Output of a DFT surrogate

| compound | symmetry | case | method | remark | formation energy with Fermi level at valence band top (charge +1) [eV] |
|---|---|---|---|---|---|
| elemental phosphorus (P) | Cmce | H at an interstitial site, at the defect's most favorable μ limit | ML-r2SCAN+rVV10 with HSE06 band edges | further charges may be stable | 1.58 |
| HgMg$_{2}$Se$_{3}$ | Cc | missing Mg atom, at the defect's most favorable μ limit | ML-r2SCAN+rVV10 with HSE06 band edges | further charges may be stable | 1.66 |
| Hf$_{3}$ZrS$_{8}$ | P1 | missing Hf atom, at the defect's most favorable μ limit | ML-r2SCAN with HSE06 band edges | further charges may be stable | 2.74 |
| CsCuO | I4$_{1}$/amd | substitutional Se impurity at the Cu site, at the defect's most favorable μ limit | ML-r2SCAN with HSE06 band edges | further charges may be stable | 1.27 |